interface between a-Nb0.9La0.1O2.4 and 4H-SiC by ML-r2SCAN with hybrid band edges (remark: a learned potential made the glass; this method failed a lab check) → electron barrier -0.16 eV
amorphous Ca0.8Si0.2O1.2 on Si3Ge by ML-r2SCAN with hybrid band edges (remark: a learned potential made the glass; this method failed a lab check) → electron barrier 1.85 eV
interface between a-Si0.9B0.1O0.78N0.78 and 4H-SiC by ML-r2SCAN with hybrid band edges (remark: a learned potential made the glass; this method failed a lab check) → electron barrier 2.44 eV
interface between a-SrZrO3 and Ge by ML-r2SCAN with hybrid band edges (remark: a learned potential made the glass; this method failed a lab check) → electron barrier 2.51 eV
interface between a-Ca2Ga2O5 and GaN by ML-r2SCAN with hybrid band edges (remark: a learned potential made the glass; this method failed a lab check) → electron barrier 0.88 eV
interface between a-La0.9Y0.1O1.5 and GaAs by ML-r2SCAN with hybrid band edges (remark: a learned potential made the glass; this method failed a lab check) → electron barrier 1.92 eV
interface between a-B0.8Ga0.2O1.5 and 1L WS2 by ML-r2SCAN with hybrid band edges (remark: a learned potential made the glass; this method failed a lab check) → electron barrier 2.10 eV
amorphous Zr0.8Nd0.2O1.9 on 4H-SiC by ML-r2SCAN with hybrid band edges (remark: a learned potential made the glass; this method failed a lab check; 4f levels left out) → electron barrier 0.29 eV